LiAl2AsS2 in I-4m2, aluminum monovacancy, under the most favorable growth conditions for the defect / ML-r2SCAN with HSE06 band edges (remark: further charges may be stable) / energy of defect formation with the Fermi level at the gap centre: 3.5 eV
Tl2MnCl4 in I4/mmm, (211) face / ML-r2SCAN+rVV10 / E_surf: 0.3 J m-2
BaTe(100) (Fm-3m)/SrHfO3(001) (Pnma) interface, coincidence cell 2 / ML-r2SCAN+rVV10 (remark: this method failed a lab check) / work of separation W_sep: 0.7 J m-2
Al in I41/amd, dilute Nb solute / ML-r2SCAN / heat of solution with respect to the pure elemental solute: -1.1 eV
V24Al7MoO48 in P1 / ML-HSE06 / estimated electronic band gap: 1.5 eV
Ba3TiOs2O9 in P63/mmc / ML-r2SCAN / incompressibility: 162 GPa
a-(SiO2)0.66(CaO)0.3(ZrO2)0.04 / ML-r2SCAN (remark: a learned potential made the glass) / zero-frequency dielectric constant: 7.1
Y5Si3/3C-SiC(001) / ML-r2SCAN with HSE06 band edges (remark: this method failed a lab check) / electron injection barrier: 0.4 eV
Ge5F12 in Pm / ML-r2SCAN+rVV10 / electron effective mass: 1.6 m₀
Ga38P33 in P-4m2, (112) face / ML-r2SCAN+rVV10 / E_vac − E_F: 4.8 eV
a-(Al2O3)0.307(SiO2)0.571(B2O3)0.121 / ML-r2SCAN (remark: a learned potential made the glass) / zero-frequency dielectric constant: 5.2
OsO2/SiGe(110) / ML-r2SCAN with HSE06 band edges (remark: this method failed a lab check) / electron injection barrier: 0.6 eV
CsAgSe4 in P212121 / ML-HSE06 / estimated electronic band gap: 2.0 eV
WN in P-6m2 / ML-r2SCAN / average linear thermal expansion coefficient at 300 K: 8 ppm/°C
Ni8Cu3ZnGa2Sb5 in Pm, (001) surface / ML-r2SCAN / hydrogen adsorption energy calculated with the r²SCAN functional: -0.4 eV
InZn2 in P63/mmc, (10-11) face / ML-r2SCAN / E_surf: 0.6 J m-2